Surrogate-model predictions

## wurtzite ZnO in P63mc, interstitial Be next to interstitial Li
ML-predicted HSE06 results
remark: shallow levels aren't counted
transition level (3+/+) below Ec: 0.18 eV

## zinc-blende GaAs, K interstitial paired with an As antisite on the Ga site
ML-estimated HSE06 results
remark: shallow levels aren't counted
double donor level (2+/+) below Ec: 1.1 eV

## CuAu-type In0.5Ga0.5As, Ca substitutional on Ga paired with a C substitutional on As, long-range-ordered alloy
surrogate HSE06 results
remark: shallow levels aren't counted
double acceptor level (-/2-) below Ec: 0.38 eV

## anatase TiO2, F interstitial paired with an As substitutional on O
surrogate HSE06 results
remark: shallow levels aren't counted
double donor level (2+/+) below Ec: 1.15 eV

## monoclinic Ga2O3, Mg substitutional on Ga paired with an As substitutional on O
surrogate HSE06 results
remark: shallow levels aren't counted
transition level (2+/0) below Ec: 1.89 eV

## low quartz (SiO2), Na interstitial paired with a Be substitutional on Si
surrogate HSE06 results
remark: shallow levels aren't counted
acceptor level (0/-) below Ec: 5.83 eV

## monoclinic HfO2 in P21/c, Ca on Hf's site next to interstitial Mn
ML-predicted HSE06 results
remark: shallow levels aren't counted
triple donor level (3+/2+) below Ec: 4.83 eV

## zinc-blende Si0.5Ge0.5, Be interstitial paired with a N substitutional on Ge, long-range-ordered alloy
ML-HSE06 results
remark: shallow levels aren't counted
donor level (+/0) below Ec: 0.43 eV

## monoclinic ZrO2 in P21/c, C on Zr's site next to Sc on Zr's site
surrogate HSE06 results
remark: shallow levels aren't counted
transition level (3-/5-) below Ec: 0.24 eV

## zinc-blende GaP, Zn substitutional on Ga paired with a Ca substitutional on Ga
surrogate HSE06 results
remark: shallow levels aren't counted
acceptor level (0/-) below Ec: 2.16 eV

## cubic BN, W substitutional on B paired with a La substitutional on B
ML-estimated HSE06 results
remark: shallow levels aren't counted
triple donor level (3+/2+) below Ec: 4.14 eV

## cubic C in Fd-3m, #227, vanadium interstitial paired with a substitutional Sr impurity
ML-predicted HSE06 results
remark: shallow levels aren't counted
acceptor level (0/-) below Ec: 1.83 eV

## diamond cubic Si in Fd-3m, interstitial Co next to interstitial Si
ML-predicted HSE06 results
remark: shallow levels aren't counted
donor level (+/0) below Ec: 0.58 eV

## cubic ZnS, vacant Zn site paired with a W substitutional on Zn
ML-predicted HSE06 results
remark: shallow levels aren't counted
transition level (2+/0) below Ec: 3.19 eV

## rutile SnO2 in P4_2/mnm, #136, Mg substitutional on Sn paired with a Cl substitutional on O
ML-estimated HSE06 results
remark: shallow levels aren't counted
transition level (3+/+) below Ec: 2.33 eV

## α-CaF2, Te substitutional on F paired with a P substitutional on F
ML-estimated HSE06 results
remark: shallow levels aren't counted
triple acceptor level (2-/3-) below Ec: 2.72 eV

## rhombohedral perovskite LaAlO3, N interstitial paired with a C substitutional on O
estimated HSE06 results
remark: shallow levels aren't counted
donor level (+/0) below Ec: 2.13 eV

## hexagonal La2O3, Sr substitutional on La paired with a Sc substitutional on La
surrogate HSE06 results
remark: shallow levels aren't counted
double acceptor level (-/2-) below Ec: 0.2 eV

## 2H-AlN, Mo substitutional on Al paired with a C substitutional on N
surrogate HSE06 results
remark: shallow levels aren't counted
double acceptor level (-/2-) below Ec: 0.17 eV

## cubic Sc2O3, Nb substitutional on Sc paired with an Al substitutional on Sc
estimated HSE06 results
remark: shallow levels aren't counted
double acceptor level (-/2-) below Ec: 0.17 eV

## bixbyite In2O3 in Ia-3, #206, vacant In site paired with a vacant In site
estimated HSE06 results
remark: shallow levels aren't counted
transition level (-/3-) below Ec: 0.31 eV

## 2H-MoS2 in P6_3/mmc, #194, Cl interstitial paired with a Nb substitutional on Mo
ML-HSE06 results
remark: shallow levels aren't counted
acceptor level (0/-) below Ec: 0.16 eV

## hexagonal GaN, vacant Ga site paired with an Y substitutional on Ga
estimated HSE06 results
remark: shallow levels aren't counted
donor level (+/0) below Ec: 2.58 eV

## alpha-Al2O3, Al interstitial paired with an Y substitutional on Al
ML-predicted HSE06 results
remark: shallow levels aren't counted
triple donor level (3+/2+) below Ec: 2.35 eV